Machine-learning estimates, not calculations

{"compound": "CuPd(110) on HfN(001) (rock salt structure)", "method": "ML-r2SCAN+rVV10", "remark": "this method has passed no lab check, and failed one on pairs that react", "work of separation [J/m²]": 3.38}
{"compound": "Y2GeO5(20-1) (C2/c)/GaSe(0001) (P-6m2)", "method": "ML-r2SCAN+rVV10", "work of separation [J/m²]": 0.37}
{"compound": "MoSe2(0001) (P6_3/mmc)/CaPtF6(11-20) (R-3)", "method": "ML-r2SCAN+rVV10", "work of separation [J/m²]": 0.39}
{"compound": "Nb3Al2C(100) (P4_132)/Tl2PtCl6(100) (Fm-3m)", "method": "ML-r2SCAN+rVV10", "remark": "this method failed a lab check: work of separation", "work of separation [J/m²]": 1.44}
{"compound": "CoSn(0001) (P6/mmm)/CdF2(110) (Fm-3m)", "method": "ML-r2SCAN+rVV10", "remark": "this method failed a lab check: work of separation", "work of separation [J/m²]": 0.97}
{"compound": "Pd4S(001) (P-42_1c)/MgSc2S4(110) (Fd-3m)", "method": "ML-r2SCAN+rVV10", "remark": "this method failed a lab check: work of separation", "work of separation [J/m²]": 1.82}
{"compound": "ThN(111) (Fm-3m)/Mo(110) (Im-3m)", "method": "ML-r2SCAN+rVV10", "work of separation [J/m²]": 3.67}
{"compound": "Ca(111) (Fm-3m)/Ti9Se2(100) (Pbam)", "method": "ML-r2SCAN+rVV10", "work of separation [J/m²]": 1.83}
{"compound": "Y2C3(100) (I-43d)/WC(10-10) (P-6m2)", "method": "ML-r2SCAN+rVV10", "work of separation [J/m²]": 2.97}
{"compound": "NbSe2(0001) (P6_3/mmc)/TaN(10-10) (P-6m2)", "method": "ML-r2SCAN+rVV10", "work of separation [J/m²]": 0.65}
{"compound": "Cmcm ScSi(001) on P42/mnm Bi2MgO6(100)", "method": "ML-r2SCAN+rVV10", "remark": "this method failed a lab check: work of separation", "work of separation [J/m²]": 4.9}
{"compound": "I4/mcm Ni2B(211) on P213 PdGa(110)", "method": "ML-r2SCAN+rVV10", "work of separation [J/m²]": 3.13}
{"compound": "Tb(10-10) (P6_3/mmc)/OsP2(010) (Pnnm)", "method": "ML-r2SCAN+rVV10", "remark": "this method failed a lab check: work of separation", "work of separation [J/m²]": 3.29}
{"compound": "AgScO2(0001) (R-3m)/HfO2(101) (P4_2/nmc)", "method": "ML-r2SCAN+rVV10", "work of separation [J/m²]": 1.02}
{"compound": "Y3Ge4(001) (Cmcm)/SrMg(100) (Pm-3m)", "method": "ML-r2SCAN+rVV10", "work of separation [J/m²]": 1.72}
{"compound": "Ti2GaC(0001) (P6_3/mmc)/ScSi(001) (Cmcm)", "method": "ML-r2SCAN+rVV10", "work of separation [J/m²]": 3.24}
{"compound": "AlB2(10-11) (P6/mmm)/MgPd(111) (Pm-3m)", "method": "ML-r2SCAN+rVV10", "work of separation [J/m²]": 2.52}
{"compound": "HfTe5(010) (Cmcm)/NbN(10-11) (P-6m2)", "method": "ML-r2SCAN+rVV10", "work of separation [J/m²]": 1.69}
{"compound": "Zr(0001) (P6_3/mmc)/GaN(0001)A (P6_3mc)", "method": "ML-r2SCAN+rVV10", "remark": "this method failed a lab check: work of separation", "work of separation [J/m²]": 4.44}
{"compound": "TiPtSn(110) (F-43m)/Ba2HfS4(110) (I4/mmm)", "method": "ML-r2SCAN+rVV10", "work of separation [J/m²]": 1.47}
{"compound": "CuS2(110) (Pa-3)/InGaO3(0001) (P6_3/mmc)", "method": "ML-r2SCAN+rVV10", "remark": "this method failed a lab check: work of separation", "work of separation [J/m²]": 0.81}
{"compound": "MoC(10−10) covered by Al(001)", "method": "ML-r2SCAN+rVV10", "remark": "this method has passed no lab check, and failed one on pairs that react", "work of separation [J/m²]": 3.63}
{"compound": "Ag(110) (Fm-3m)/GaN(110) (F-43m)", "method": "ML-r2SCAN+rVV10", "remark": "this method failed a lab check: work of separation", "work of separation [J/m²]": 1.28}
{"compound": "IrGe(101) (Pnma)/NbGa3(101) (I4/mmm)", "method": "ML-r2SCAN+rVV10", "work of separation [J/m²]": 3.05}